| crystal | functional | remark | result |
|---|---|---|---|
| GaAs/AlSb grown on InP(001) | ML-HSE06 with spin–orbit coupling | this method failed a lab check | valence-band offset (GaAs minus AlSb) -0.2 eV |
| ZnS1−xTex (x = 0.0625)/AlAs grown on In0.375Al0.625As(001) | ML-HSE06 with spin–orbit coupling | this method failed a lab check | valence-band offset (ZnS0.9375Te0.0625 minus AlAs) -0.5 eV |
| Si1−xGex (x = 0.03125)/Zn0.8125Mg0.1875Se0.8125Te0.1875 grown on Ge(110) | ML-HSE06 with spin–orbit coupling | this method failed a lab check | valence-band offset (Si0.96875Ge0.03125 minus Zn0.8125Mg0.1875Se0.8125Te0.1875) 0.7 eV |
| AlxGa1−xAs (x = 0.9375)/Al0.75Ga0.25As0.875P0.125 grown on In0.1875Al0.8125As(001) | ML-HSE06 with spin–orbit coupling | this method failed a lab check | valence-band offset (Al0.9375Ga0.0625As minus Al0.75Ga0.25As0.875P0.125) -0.1 eV |
| AlAs0.25P0.75/GaP0.5Sb0.5 on GaAs(001) | ML-HSE06 with spin–orbit coupling | this method failed a lab check | valence-band offset (AlAs0.25P0.75 minus GaP0.5Sb0.5) -1.2 eV |
| Si1−xGex (x = 0.40625)/Ge1−xSnx (x = 0.0625) grown on Si0.75Ge0.25(110) | ML-HSE06 with spin–orbit coupling | this method failed a lab check | valence-band offset (Si0.59375Ge0.40625 minus Ge0.9375Sn0.0625) -0.8 eV |
| GaAs0.1875Sb0.8125/InAs0.375P0.625 on InAs(001) | ML-HSE06 with spin–orbit coupling | this method failed a lab check | valence-band offset (GaAs0.1875Sb0.8125 minus InAs0.375P0.625) 0.7 eV |
| Hg0.375Zn0.625S0.625Se0.375/HgxZn1−xSe (x = 0.3125) grown on MgS0.5Se0.375Te0.125(001) | ML-HSE06 with spin–orbit coupling | this method failed a lab check | valence-band offset (Hg0.375Zn0.625S0.625Se0.375 minus Hg0.3125Zn0.6875Se) -0.2 eV |
| ZnS0.8125Te0.1875/Si0.15625Ge0.84375 on Si0.78125Ge0.21875(001) | ML-HSE06 with spin–orbit coupling | this method failed a lab check | valence-band offset (ZnS0.8125Te0.1875 minus Si0.15625Ge0.84375) -1.4 eV |
| In0.25Ga0.75As0.1875P0.8125/In0.3125Ga0.6875As0.9375P0.0625 grown on GaAs(001) | ML-HSE06 with spin–orbit coupling | this method failed a lab check | valence-band offset (In0.25Ga0.75As0.1875P0.8125 minus In0.3125Ga0.6875As0.9375P0.0625) -0.4 eV |
| In0.75Ga0.25As0.625Sb0.375/In0.6875Al0.125Ga0.1875As on In0.625Al0.375As(001) | ML-HSE06 with spin–orbit coupling | this method failed a lab check | valence-band offset (In0.75Ga0.25As0.625Sb0.375 minus In0.6875Al0.125Ga0.1875As) 0.6 eV |
| Zn0.5625Cd0.4375S0.6875Se0.3125/InxAl1−xAs (x = 0.25) grown on ZnSe(001) | ML-HSE06 with spin–orbit coupling | this method failed a lab check | valence-band offset (Zn0.5625Cd0.4375S0.6875Se0.3125 minus In0.25Al0.75As) -1.0 eV |